Estimated by a model fitted to DFT

* P6/mmm BaAg5(11-21) on P21/m TaSe3(001): surrogate r²SCAN+rVV10 work of separation 1.15 J/m²
* tetragonal MnIr(110) on top of antifluorite sodium oxide (110): surrogate r²SCAN+rVV10 (remark: this method failed a lab check: work of separation) work of separation 1.99 J/m²